{"formula": "orthorhombic CuNa2S4V", "sg": "Fddd, #70", "xc": "ML-r²SCAN+rVV10", "distance to the next conduction band [eV]": 0.0}
{"formula": "trigonal Ca6Ge3P2Ra2S18", "sg": "P31m, #157", "xc": "ML-r²SCAN+rVV10", "hole density of states mass [m_e]": 3.8}
{"formula": "tetragonal Bi6InS17Sb", "sg": "I4mm, #107", "xc": "ML-r²SCAN+rVV10", "elastic constant (C13) [GPa]": 23}
{"formula": "rhombohedral AsSb3Te4Y8", "sg": "R-3m, #166", "xc": "ML-r²SCAN+rVV10", "interband ε2 (1 eV)": 2.3}
{"formula": "monoclinic Al3CuPt13", "sg": "Cm, #8", "xc": "ML-PBEsol", "net moment [μB per atom]": 0.00}
{"formula": "Sc4BeV3GaRu5", "sg": "P-4m2", "xc": "ML-r2SCAN", "elastic constant (C12) [GPa]": 108}
{"formula": "anti-K2NiF4-type Ca4OP2", "case": "(0 0 1) surface", "xc": "ML-r2SCAN", "tensile surface stress averaged over directions [N/m]": 1.2}
{"formula": "tetragonal HfLiPd", "sg": "I4mm, #107", "xc": "ML-r2SCAN", "cohesive energy [eV/atom]": 4.4}